Calculated results with some random noise added

According to approximate HSE06, the complex formed by a substitutional Al impurity at the Si site and a substitutional Al impurity at the Si site (Al_{Si}–Al_{Si}) in 3C-SiC has a (0/−) acceptor level above the valence band of -0.45 eV.
At the approximate r²SCAN level, F hopping between interstitial positions in InP (charge state -1) shows a migration barrier in all three dimensions of 0.75 eV.
At the approximate HSE06 level, the complex formed by a substitutional Ti impurity at the In site and a substitutional Zn impurity at the In site (Ti_{In}–Zn_{In}) in c-In2O3 shows a binding energy for neutral pair from neutral constituents (positive if bound) of 2.51 eV.
According to approximate HSE06, the complex formed by a N substitutional and a Si substitutional (N_{Ge}–Si_{Ge}) in Ge has a (0/−) acceptor level below the conduction band of 0.46 eV.
According to approximate HSE06, the complex formed by a substitutional N impurity at the O site and a substitutional Ti impurity at the Hf site (N_{O}–Ti_{Hf}) in HfSiO4 (space group I4_1/amd, #141) has a (0/−) acceptor level below the conduction band of 5.44 eV.
According to approximate r²SCAN, Cl hopping between interstitial positions in GeO2 (space group P4_2/mnm, #136) (rutile, charge state -1) (remark: In r2SCAN a form with the displaced host atom further from the guest, or the host further rearranged, lies up to 0.3 eV below the lowest compact form) has a migration energy barrier along the [0 0 1] direction of 0.56 eV.
At the approximate HSE06 level, the complex formed by a substitutional C impurity at the O site and a substitutional Hf impurity at the Ga site (C_{O}–Hf_{Ga}) in β-Ga2O3 shows a binding energy for (C_{O}-Hf_{Ga})⁺ formed from C_{O}⁰ + Hf_{Ga}⁺ (positive if bound) of -0.58 eV.
According to approximate HSE06, the complex formed by a substitutional Sn impurity at the Si site and a Cu interstitial defect (Sn_{Si}–Cu_{i}) in low quartz (SiO2) has a binding energy for (Sn_{Si}-Cu_{i})⁺ formed from Sn_{Si}⁰ + Cu_{i}⁺ (positive if bound) of 0.42 eV.